Machine-learning estimates, not calculations

{"formula": "silicon", "case": "vacancy-assisted diffusion of substitutional Ba on Si sites, charge state -4", "xc": "estimated r2SCAN", "migration barrier [eV]": 2.68}
{"formula": "rhombohedral lanthanum aluminate", "case": "Cd incorporated on the Al sublattice next to Zn incorporated on the Al sublattice (Cd_Al–Zn_Al)", "xc": "estimated HSE06", "Eb for Cd_Al′ + Zn_Al′ -> (Cd_Al-Zn_Al)′′ (> 0 is attractive) [eV]": -0.13}